Surrogate-model predictions

compound, functional, remark, work of separation per unit area [J/m^2]
niobium disilicide (0001)/CuAu(001), ML-predicted r2SCAN+rVV10, -, 3.58
InGaSb2(100) [zincblende (110)]/Na3OCl(100), ML-predicted r2SCAN+rVV10, -, 0.93
TiRe(100)/hafnium nitride (100), ML-predicted r2SCAN+rVV10, -, 6.59
chromium(100)/NbRu(111), ML-predicted r2SCAN+rVV10, -, 4.03
nickel diantimonide (101)/LaZn5(0001), ML-predicted r2SCAN+rVV10, -, 1.8
hexagonal cobalt(10-11)/rhombohedral gallium oxide (10-11), ML-predicted r2SCAN+rVV10, this method failed a lab check: work of separation, 2.2
Pm-3m CoGa(110) on R-3m RbErS2(0001), ML-predicted r2SCAN+rVV10, this method failed a lab check: work of separation, 0.33
cesium auride (110)/Cu2HgSiTe4(110), ML-predicted r2SCAN+rVV10, -, 0.67
dinickel germanide (100)/YIr2(100), ML-predicted r2SCAN+rVV10, -, 3.43
antimony telluride (0001)/cubic boron nitride (110), ML-predicted r2SCAN+rVV10, -, 0.34
iron diarsenide (101)/barium stannate (100), ML-predicted r2SCAN+rVV10, -, 1.83
Pmmn RuB2(100) on Fm-3m Pt(111), ML-predicted r2SCAN+rVV10, -, 4.27